Estimates for ideal, clean interfaces

- P6/mmm ZrB2(0001) on P4/nmm NdSF(001): estimated r²SCAN+rVV10 (remark: this method failed a lab check: work of separation) work of separation 2.5 J/m²
- P63/mmc Hf3Al3C5(0001) on I4/m Ti5Te4(110): estimated r²SCAN+rVV10 work of separation 1.3 J/m²
- Im-3m Nb(110) on Pnma BaCu2Se2(001): estimated r²SCAN+rVV10 (remark: this method failed a lab check: work of separation) work of separation 2.8 J/m²
- Co (111) (Fm-3m) on TiGe2 (001) (Fddd): estimated r²SCAN+rVV10 work of separation 3.8 J/m²
- Ga (010) coating on β-YF3-structured YF3 (010): estimated r²SCAN+rVV10 (remark: this method failed a lab check: a work of adhesion's change between two substrates) work of separation 0.2 J/m²
- Pd (100) (Fm-3m) on MgAu (110) (Pm-3m): estimated r²SCAN+rVV10 work of separation 3.5 J/m²
- PrOCl (001) (P4/nmm) on Cu2ZnGeSe4 (001) (I-42m): estimated r²SCAN+rVV10 work of separation 0.5 J/m²
- Fm-3m Cu(111) on Fm-3m K2SiF6(111): estimated r²SCAN+rVV10 (remark: this method failed a lab check: work of separation) work of separation 0.2 J/m²
- Ag3AsS4 (010) (Pmn21) on Ag2BaGeS4 (110) (I-42m): estimated r²SCAN+rVV10 work of separation 0.5 J/m²
- P-6m2 WC(10-10) on Pnma Sr3SiO(010): estimated r²SCAN+rVV10 (remark: this method failed a lab check: work of separation) work of separation 1.7 J/m²
- CuAl (10-1) (C2/m) on YCu5 (10-10) (P6/mmm): estimated r²SCAN+rVV10 work of separation 3.2 J/m²
- TaN (10-10) (P-6m2) on K (100) (Im-3m): estimated r²SCAN+rVV10 work of separation 1.1 J/m²
- Pb(001) on ReB2(10−10) (rhenium diboride structure): estimated r²SCAN+rVV10 (remark: this method has passed no lab check, and failed one on pairs that react) work of separation 2.1 J/m²
- Ti2C (100) (Fd-3m) on HoS (100) (Fm-3m): estimated r²SCAN+rVV10 work of separation 1.8 J/m²
- HoHg (110) (Pm-3m) on VTc (110) (Pm-3m): estimated r²SCAN+rVV10 work of separation 3.1 J/m²
- Fm-3m Au(100) on Fm-3m AcH2(110): estimated r²SCAN+rVV10 work of separation 2 J/m²
- P6/mmm SrPd5(10-10) on Pmmn Ag3Sn(100): estimated r²SCAN+rVV10 work of separation 2.8 J/m²
- V3Si (110) (Pm-3n) on ZnS (110) (F-43m): estimated r²SCAN+rVV10 (remark: this method failed a lab check: work of separation) work of separation 2.5 J/m²
- ScPd3 (111) (Pm-3m) on Ru (10-11) (P63/mmc): estimated r²SCAN+rVV10 work of separation 4.4 J/m²
- R-3m PtCoO2(11-20) on Fm-3m K2Te(110): estimated r²SCAN+rVV10 (remark: this method failed a lab check: work of separation) work of separation 0.9 J/m²
- La2O2S (01-11) (P-3m1) on Cu2MgSiS4 (010) (Pmn21): estimated r²SCAN+rVV10 work of separation 0.5 J/m²
- SrRuO3 (010) (Pnma) on ScAl3 (110) (Pm-3m): estimated r²SCAN+rVV10 work of separation 4.3 J/m²
- Ti5Al2C3 (0001) (R-3m) on FeCo (110) (Pm-3m): estimated r²SCAN+rVV10 work of separation 4.9 J/m²
- Nb2O5 (100) (C2/c) on LiTa3O8 (110) (C2/c): estimated r²SCAN+rVV10 work of separation 0.4 J/m²